Values estimated by a neural network for real and hypothetical materials.

ML-r²SCAN with HSE06 band edges gives Si(111) covered by Cr$_{3}$Ga, with Mg segregation (remark: this method failed a lab check) an electron barrier of 0.35 eV.
ML-r²SCAN+rVV10 with HSE06 band edges gives substitutional Al on the Zn site in ordered Cd$_{0.25}$Zn$_{0.75}$Te [P$\bar{4}$3m] (in the growth that favours it most) (remark: further charges may be stable) a formation energy with Fermi level in mid gap of 0.17 eV.
ML-HSE06 gives the (001) face of Na$_{3}$P [Pmmn] (from the bulk band edges) an ionization potential of 2.68 eV.
ML-r2SCAN gives a-MoWB (atomic ratio Mo:W:B = 32:20:48) (remark: a learned potential made the glass; the modulus is about 15% above a fully relaxed glass's) a Young's modulus of 285 GPa.
ML-r²SCAN+rVV10 gives BeWO$_{4}$ [C2/c] a mean electron effective mass of 2.38 electron masses.
ML-DD-RSH-CAM predicts that N on the In site in ordered In$_{0.5}$Ga$_{0.5}$N [Pna2$_{1}$] (remark: further charges may be stable) has a transition level above valence band (0/-1) of 2.09 eV.
ML-r2SCAN gives CoInTaS$_{3}$ [P2$_{1}$/m] a bulk modulus of 35.6 GPa.
ML-r2SCAN predicts that KScH2V2O8 [C2/c] has a mean electron effective mass of 3.2 electron masses.